These calculated values have been blurred a little, so none is exact

θ-Al2O3, Sc_Al–V_Al pair with charge -3
functional: approximate HSE06
migration barrier (along [0 1 0]): 2.61 eV